Estimated by a model fitted to DFT

The Mo-Al pair (MoGa–AlGa) in β-Ga2O3 was studied in surrogate HSE06 hybrid DFT (remark: shallow levels aren't counted), where its transition level above valence band (+3/+2) equals 1.32 eV.
Mg on Y's site next to Sn on Y's site in cubic Y2O3 (space group Ia-3) was studied in ML-estimated HSE06 hybrid DFT (remark: shallow levels aren't counted), where its transition level above valence band (-2/-3) equals 5.64 eV.
Within surrogate HSE06 hybrid DFT, Y on Si's site next to interstitial H in Si2N2O (space group Cmc21) is found to have a binding energy (positive if they attract) (Y_Si(-1) + H_i(+1) → Y_Si–H_i(0)) of 1.81 eV.
Within ML-predicted HSE06 hybrid DFT, Br on Si's site next to Ge on Si's site in diamond cubic Si (space group Fd-3m) (remark: shallow levels aren't counted) is found to have a transition level above valence band (+1/0) of 0.97 eV.
Within ML-estimated r2SCAN meta-GGA, O_i diffusion in Al is found to have a migration barrier of 1.05 eV.
Within ML-estimated HSE06 hybrid DFT, the Na-Ge pair (NaHf–GeHf) in hafnon (HfSiO4) is found to have a binding energy (positive if they attract) (Ge_Hf(-2) + Na_Hf(-3) → Ge_Hf–Na_Hf(-5)) of -1.64 eV.
Within estimated HSE06 hybrid DFT, the Mg-Be pair (MgHf–BeHf) in ordered Hf0.5Zr0.5O2 (space group Pc, #7) (ordered alloy) is found to have a binding energy (positive if they attract) (Be_Hf(-2) + Mg_Hf(-2) → Be_Hf–Mg_Hf(-4)) of -0.34 eV.
Within estimated HSE06 hybrid DFT, Mn on Hf's site next to interstitial C in HfO2 (space group Pca21) is found to have a binding energy (positive if they attract) (Mn_Hf(-3) + C_i(-2) → Mn_Hf–C_i(-5)) of -0.21 eV.
Within ML-HSE06 hybrid DFT, the vacancy-Hf pair (VIn–HfGa) in CuAu-type In0.5Ga0.5As (ordered alloy) is found to have a binding energy (positive if they attract) (Hf_Ga(+1) + v_In(-2) → Hf_Ga–v_In(-1)) of 0.77 eV.
Within ML-predicted HSE06 hybrid DFT, the Li-C pair (LiSi–CO) in alpha-quartz SiO2 (space group P3_221, #154) is found to have a binding energy (positive if they attract) (C_O(+2) + Li_Si(-1) → C_O–Li_Si(+1)) of 8.79 eV.
Al on N's site next to Te on N's site in wurtzite AlN (space group P63mc) was studied in ML-HSE06 hybrid DFT (remark: shallow levels aren't counted), where its transition level above valence band (+3/+2) equals 2.34 eV.
The Li-As pair (Li_i–As_Ge) in Ge was studied in estimated HSE06 hybrid DFT, where its binding energy (positive if they attract) (As_Ge(+1) + Li_i(+1) + 2 e⁻ → As_Ge–Li_i(0)) equals 0.05 eV.
The N-Sn pair (N_i–Sn_Ga) in GaN was studied in ML-predicted HSE06 hybrid DFT (remark: shallow levels aren't counted), where its transition level above valence band (+1/0) equals 1.79 eV.
Within estimated HSE06 hybrid DFT, the Ga-vacancy pair (Ga_i–v_In) in ZnGaInO4 (space group P2/m, #10) (ordered alloy) is found to have a binding energy (positive if they attract) (Fermi level at the valence band's top) of 2.87 eV.
Within ML-estimated HSE06 hybrid DFT, diffusion of C-site Si via C vacancies in diamond-cubic C (q=-1) is found to have a migration barrier of 7.82 eV.
Ga on Zr's site next to interstitial N in monoclinic ZrO2 (space group P21/c) was studied in ML-estimated HSE06 hybrid DFT, where its binding energy (positive if they attract) (Ga_Zr(-1) + N_i(-1) → Ga_Zr–N_i(-2)) equals 0.3 eV.
Sb_i diffusion in ZnTe (q=0) was studied in estimated r2SCAN meta-GGA, where its migration barrier equals 0.64 eV.
Ni migration by the vacancy mechanism in ZnSe (space group F-43m) (zinc-blende, on Zn's site, paired with a vacancy of Zn, charge -1) was studied in ML-predicted r2SCAN meta-GGA, where its migration barrier equals 1.35 eV.
Within ML-predicted r2SCAN meta-GGA, Cl_i diffusion in MgO (q=+3) is found to have a migration barrier of 1.55 eV.
Within ML-estimated r2SCAN meta-GGA, Pd_i diffusion in wurtzite BeO (q=+2) is found to have a migration barrier of 1.55 eV.
The S-Al pair (S_i–Al_W) in 2H-WS2 (space group P6_3/mmc, #194) was studied in ML-predicted HSE06 hybrid DFT, where its binding energy (positive if they attract) (Fermi level at mid-gap) equals 0.55 eV.
Within ML-estimated HSE06 hybrid DFT, interstitial O next to interstitial vanadium (V, which isn't a vacancy) in cubic Sc2O3 (space group Ia-3) (remark: shallow levels aren't counted) is found to have a transition level above valence band (0/-1) of 4.18 eV.
The N-As pair (N_i–As_C) in 4H-SiC was studied in ML-predicted HSE06 hybrid DFT, where its binding energy (positive if they attract) (As_C(+1) + N_i(0) → As_C–N_i(+1)) equals -0.49 eV.
Within ML-estimated HSE06 hybrid DFT, the Fe-Cu pair (FeMo–CuMo) in molybdenite (MoS2) (space group P6_3/mmc, #194) is found to have a binding energy (positive if they attract) (Cu_Mo(-1) + Fe_Mo(0) → Cu_Mo–Fe_Mo(-1)) of 0.09 eV.